Estimates, from a fitted model

# ML-estimated energy gap [eV]; ML-estimated total thermal conductivity [W m⁻¹ K⁻¹]; ML-estimated Debye temperature [K]; ML-estimated Young's modulus [GPa]
Li1.19Na0.81RuO3 0.13 3.88 467 125
Ba4Sb3S8Cl0.06Br0.94 2.07 0.68 207 42.2
Gd4AlSbS9 (Aea2) 2.41 0.76 268 74
DyRhO3 1.81 4.45 422 212
Ga2Na2Bi2S3Cl8 2.63 0.61 195 28.0
Rb2In12Se19 1.82 0.94 169 34.1
K2ZrGe2O5.6S1.4 4.02 2.04 343 70
Pb0.4Zn0.015Ca0.285Sr0.3MoO4 (I4_1/a) 3.58 1.87 314 81